Machine-learning estimates, not calculations

delafossite CuCrO2(11-20)/rhombohedral Ga2O3(0001) stack
functional: estimated r2SCAN+rVV10
separation work: 1.6 J/m^2

R-3c LaCuO3(01-12) on Fm-3m Rh(100)
functional: estimated r2SCAN+rVV10
separation work: 3.8 J/m^2

γ-Bi2MoO6(100)/orthorhombic Bi2TeO5(100) stack
functional: estimated r2SCAN+rVV10
separation work: 0.5 J/m^2

α-MoGe2(101)/bcc W(110) stack
functional: estimated r2SCAN+rVV10
separation work: 4 J/m^2

Cu3Au-type PaIr3(100)/cubic RbCl(100) stack
functional: estimated r2SCAN+rVV10
remark: this method failed a lab check: work of separation
separation work: 0.5 J/m^2

tetragonal Ti4O5(001)/tetragonal PdHg(101) stack
functional: estimated r2SCAN+rVV10
separation work: 1.8 J/m^2

I4/mmm Pt2Si(101) on Immm Nb3B4(001)
functional: estimated r2SCAN+rVV10
separation work: 4.1 J/m^2

trigonal Se(10-10)/rutile CoF2(100) stack
functional: estimated r2SCAN+rVV10
separation work: 0.3 J/m^2

MAX-phase V2GaC(0001)/cubic ScB12(111) stack
functional: estimated r2SCAN+rVV10
separation work: 7.8 J/m^2

tetragonal YSi2(001)/rhombohedral NaRhO2(10-14) stack
functional: estimated r2SCAN+rVV10
remark: this method failed a lab check: work of separation
separation work: 1.9 J/m^2

cubic V3Sb(111)/pyrochlore Bi2Ru2O7(111) stack
functional: estimated r2SCAN+rVV10
separation work: 4.3 J/m^2

Fd-3m YRh2(100) on Pm-3m ScPt3(110)
functional: estimated r2SCAN+rVV10
separation work: 4.2 J/m^2

Fd-3m YPt2(110) on Pm-3m LuPd(110)
functional: estimated r2SCAN+rVV10
separation work: 3.2 J/m^2

wurtzite-derived Mg2PN3(100)/cubic Mg2Sn(111) stack
functional: estimated r2SCAN+rVV10
separation work: 0.9 J/m^2

P63/mmc Tc(0001) on Fm-3m Al(111)
functional: estimated r2SCAN+rVV10
separation work: 4.8 J/m^2

δ-NbN(100)/rhombohedral In6WO12(12-3-1) stack
functional: estimated r2SCAN+rVV10
remark: this method failed a lab check: work of separation
separation work: 2.2 J/m^2

monoclinic Hf2Te(001)/CsCl-type HoHg(100) stack
functional: estimated r2SCAN+rVV10
separation work: 1.9 J/m^2

orthorhombic Ti9Se2(010)/cubic HfRu(100) stack
functional: estimated r2SCAN+rVV10
separation work: 3.7 J/m^2

orthorhombic HfSi(001)/rhombohedral CuInO2(01-12) stack
functional: estimated r2SCAN+rVV10
remark: this method failed a lab check: work of separation
separation work: 1.7 J/m^2

CuZn(110) deposited on LaPO4(010) (monazite type)
functional: estimated r2SCAN+rVV10
remark: this method failed a lab check: a work of adhesion's change between two substrates
ideal work of separation (W_sep): 0.5 J/m^2

TiSi2(001) [Cmcm]/orthorhombic PdGe(111) stack
functional: estimated r2SCAN+rVV10
separation work: 2.8 J/m^2

P63/mmc La(0001) on Pa-3 PdSb2(100)
functional: estimated r2SCAN+rVV10
separation work: 2.4 J/m^2

R3c BaB2O4(11-20) on Fm-3m MgO(100)
functional: estimated r2SCAN+rVV10
separation work: 0.8 J/m^2

cubic Nb3Pt(110)/monoclinic Cu2SiS3(010) stack
functional: estimated r2SCAN+rVV10
remark: this method failed a lab check: work of separation
separation work: 2.9 J/m^2